A fitted model's guesses for known or invented materials (not first-principles results)

| formula | symmetry | case | functional | remark | defect formation enthalpy at mid-gap EF under the growth conditions most favourable to the defect [eV] |
|---|---|---|---|---|---|
| lanthanum tungsten nitride | #15 | Na-on-La substitution (NaLa) | an ML model of the study of a defect (r2SCAN, against HSE06's band edges) | further charges may be stable | 3.1 |